Output of a DFT surrogate for possibly hypothetical materials

ML-r2SCAN+rVV10 gives ScAs(100) covered by Ni2Si(001) (remark: this method failed a lab check) a work of separation of 2.12 J/m².